Machine-learning estimates, not calculations

With ML-HSE06 hybrid DFT, we obtain for the Mn_i-F_O associate in monoclinic HfO2 (remark: shallow levels aren't counted) a (2+/3+) triple donor level below the conduction band of 3.2 eV.